Estimates, from a fitted model

For each compound: ML-estimated thermal conductivity k [W/(m K)]; ML-estimated hardness [GPa]; ML-estimated average atomic volume [Å³]; ML-estimated melting point [K]
RbLu(WO4)2 2.7 4.7 13.30 1543
Ca1.004Ho0.0044Mg0.982Mn0.003Fe0.0066C2O6 5.7 3.7 10.61 1315
Cs₂I₆Os 0.52 0.8 41.4 745
Sc1.21Yb0.79Si2O7 5.1 11 11.94 2156
LiCaSb 3.0 2.8 24.5 1471
cobalt phosphoselenide 16 12 14.77 1474
Cd0.78Hg0.22Te 1.3 0.63 33.5 1179
AlDyS₄Te [I-4, #82] 1.1 2.7 23.9 1248
Mo8Te23 5.4 1.9 26.4 1172
trititanium tetranitride 7.1 18 9.56 2238
Y₀.₁₉Zr₀.₈₁O₁.₉₂₆ 2.1 14 12.01 2395
Sr₀.₉₆Ca₀.₀₄Cu₁.₇₅P₂ 17 3.8 17.33 1430
KScSe₂ 2.7 1.9 25.8 1592
Te₂Zn [Pa-3, #205] 1.6 2.1 27.3 968
AsBaPd 11 2.8 25.9 1378
BaBe₂Sb₂ [P-3m1, #164] 4.5 3.4 24.6 1528
Ba₃MgS₄ 1.5 2.5 28.5 1846
Hf₃La₂O₁₀Rb₂ 2.6 7.7 15.21 2369
Ca₅O₁₂STi₂ 1.7 5.6 13.11 1816
LaSbS0.15Se1.85O 1.2 1.8 23.8 1281
Be₂Ge 42 11 12.40 1567
Cl₂NTa 3.6 3.1 21.5 845
Ir₀.₉₆Ru₀.₀₄Sb₃ [Im-3, #204] 12 5.8 24.6 1481
KMo₂O₈Y 3.1 3.7 14.64 1405